1. Ir₃Si (001) [I4/mcm]/SnO (001) [P4/nmm] interface: ML-r2SCAN+rVV10 with HSE06 band edges (remark: this method failed a lab check) electron barrier -0.1 eV
2. Si-Te-Ge-S glass (15 at.% Te, 14 at.% Ge and 7 at.% S, balance Si): ML-r2SCAN (remark: a learned potential made the glass) static dielectric constant 15
3. ScPdPtAu [Cmmm, no. 65]: ML-r2SCAN shear modulus 72 GPa
4. C2/c Ta2O5(111) on Pnma Cd2GeAs4(001): ML-r2SCAN+rVV10 with HSE06 band edges valence offset (film less substrate) -3.3 eV
5. ordered Mg₀.₂₅Zn₀.₇₅O [Cm, no. 8], Sn incorporated on the Mg sublattice (Sn_Mg): ML-r2SCAN with HSE06 band edges (remark: further charges may be stable) transition level above valence band (0/-1) 3.5 eV
6. Pd [Fm-3m], dilute Pt solute: ML-r2SCAN heat of solution from its element -0.1 eV
7. Ag2ZnSiS4 [I-4]: ML-r2SCAN, quasi-harmonic to first order mean linear thermal expansion at 300 K by r2SCAN 8 10⁻⁶/K
8. crystalline RuTa in contact with a-SiO₂: ML-r2SCAN (remark: a learned potential made the glass) unrelaxed work of separation 2.2 J/m²
9. Ti₆Pt₇Ga₁₆ (100) surface [Fm-3m, no. 225]: ML-r2SCAN surface energy 1.3 J/m2
10. Pnma Ca2GeO4(010) on P4/nmm NaMgAs(001): ML-r2SCAN+rVV10 with HSE06 band edges valence offset (film less substrate) -3.5 eV
11. Hf₄Al₁₁Si [Pc, no. 7]: ML-r2SCAN shear modulus 85 GPa
12. ZrCu2Zn [Fm-3m], (311) surface: ML-r2SCAN surface energy 1.9 J/m2
13. Ni2CoGa [Fm-3m], (110) surface: ML-r2SCAN work function 4.8 eV
14. K₃V₃SiAs₁₀O₃₆ [P-1, no. 2]: ML-r2SCAN electron effective mass 7 m_e
15. film of RbLaO₂ (0001) [R-3m] on ScAl₃ (111) [Pm-3m]: ML-r2SCAN+rVV10 (remark: this method failed a lab check) work of separation 0.3 J/m²
16. Ca₆Ag₅Si [Cc, no. 9]: ML-PBEsol shear modulus 17 GPa